ZnMnS₂ [P4̄m2, no. 115], absolute temperature 300 K by ML-r2SCAN meta-GGA -> lattice thermal conductivity without isotope scattering 23.6 W/(m·K)
LiRb₃Mo₂O₈ [P6₃mc, no. 186] by ML-r2SCAN meta-GGA -> static ε_r 7.3
Fr₂O [P3̄m1, no. 164] by ML-HSE06+D3 -> predicted bandgap 1.68 eV
Ti₃Ga₃Se₂ [R3̄m, no. 166] by ML-DFT (PBEsol) -> resistivity ρ at 300 K 68 μΩ-cm
β-Ga₁.₅In₀.₅O₃/β-In₀.₂₅Al₀.₇₅GaO₃ heterostructure, (001) orientation, at the in-plane lattice constant of β-AlGaO₃ by an ML model of a dielectric-dependent hybrid + spin-orbit coupling (remark: this method failed a lab check) -> band offset VBM(β-In₀.₅Ga₁.₅O₃) − VBM(β-Al₀.₇₅In₀.₂₅GaO₃) 0.19 eV
LiLaTi2Te6 [Cmc21] by ML-r²SCAN+rVV10 (remark: without LO-TO splitting) -> highest phonon wavenumber at q = 0 (without LO–TO splitting) 300 cm^-1
film of BaSi₃ on ZrO₂, interfacial oxygen 4.5 nm⁻² by ML-r2SCAN meta-GGA (remark: a learned potential made the glass) -> work of separation with slabs frozen at the interface geometry 2.68 J/m²
Cr [Im-3m], dilute Ag solute by ML-r2SCAN meta-GGA -> E_sol relative to the pure solute element 1.91 eV
TlCaI₃ [Cmcm, no. 63], (011) face, from the bulk band edges by ML-HSE06 hybrid DFT -> ionisation energy 6.83 eV
SrAuSn₄ [Cmcm, no. 63], (100) face by ML-r2SCAN meta-GGA -> E_vac − E_F 3.87 eV
BiGaTiS5 [P21/c] by ML-r²SCAN+rVV10 -> bulk elastic modulus 38.5 GPa
Fe3Ni2AgSeO10 [Pm] by ML-r²SCAN+U and HSE06 -> ε_∞ 5.24
Sb₂GeSe₄ [Pnma, no. 62], (011) face, from the bulk band edges by ML-HSE06 hybrid DFT -> ionisation energy 5.17 eV
Al4Bi4Se9S3 [Ama2], (110) surface by ML-r²SCAN+rVV10 -> ionisation energy 6.01 eV
amorphous Hf43La43Sr14 oxide by ML-r²SCAN+rVV10 (remark: a learned potential made the glass) -> dens. 7.21 g/cc
Er2Pd6Be [Cmce] by ML-r2SCAN meta-GGA -> plasma frequency ω_p 3.63 eV